Estimated by a model fitted to DFT

Within ML-predicted HSE06, Ag replacing a Sn atom paired with N on the O site in rutile SnO2 is found to have a binding energy (positive if they attract) (Ag_Sn(-1) + N_O(0) → Ag_Sn–N_O(-1)) of 1.4 eV.

Beryllium at a hafnium site paired with an oxygen atom at an interstitial site in monoclinic HfO2 was studied in estimated HSE06, where its reaction energy gain for Be_Hf(-2) + O_i(-2) → Be_Hf–O_i(-4) equals -0.3 eV.

The first-neighbour pair formed by the Cl interstitial and one Mg atom in place of a host Al atom in wurtzite AlN was studied in surrogate HSE06, where its binding energy (positive if they attract) (Mg_Al(-1) + Cl_i(0) → Mg_Al–Cl_i(-1)) equals 0.55 eV.

An extra, interstitial H atom paired with an extra, interstitial N atom in diamond was studied in ML-predicted HSE06, where its binding energy (positive if they attract) (Fermi level at the valence band's top) equals 1.47 eV.

Ca at a site normally held by Zn next to Zr occupying one Zn site in InGaZnO4 in P2/m (an ordered alloy) was studied in estimated HSE06, where its binding energy (positive if they attract) (Fermi level at the valence band's top) equals 0.08 eV.

Mg at a site normally held by Si and Ga substituting for Si on neighbouring sites in diamond cubic Si was studied in surrogate HSE06, where its binding energy when E_F lies at the conduction band's bottom equals -0.39 eV.

Within ML-estimated HSE06, Ge replacing an Al atom next to Sn substituting for Al in alpha-Al2O3 in R-3c is found to have a binding energy of the complex formed via Ge_Al(-1) + Sn_Al(+1) → Ge_Al–Sn_Al(0) of 0.77 eV.

Cl on N's site next to Li on B's site in cubic BN was studied in ML-HSE06, where its binding energy (positive if they attract) (Cl_N(+2) + Li_B(-2) → Cl_N–Li_B(0)) equals 3.53 eV.

Within ML-predicted HSE06, the V_F-Ni_i pair in fluorite CaF2 is found to have a binding energy associated with v_F(-1) + Ni_i(-1) → v_F–Ni_i(-2) of 0.39 eV.

The F_O-Ni_i pair in hexagonal La2O3 was studied in surrogate HSE06, where its binding energy (positive if they attract) (F_O(-1) + Ni_i(-2) → F_O–Ni_i(-3)) equals 0.68 eV.

Within surrogate HSE06, the nearest-neighbour configuration of K at a site normally held by Si and the Cu interstitial in α-quartz SiO2 is found to have a binding energy (positive if they attract) (Fermi level at the conduction band's bottom) of -0.59 eV.

The As_In-Hf_In pair in zinc-blende InP in F-43m was studied in ML-HSE06, where its pair binding energy (As_In(+1) + Hf_In(+1) → As_In–Hf_In(+2)) equals -0.18 eV.